Approximate values from a learned model for real and hypothetical materials (not first-principles results):

Formula; Symmetry; Method; Electron-phonon resistivity at 300 K [μΩ-cm]
HfMgSi2; P4/nmm; ML-r²SCAN; 21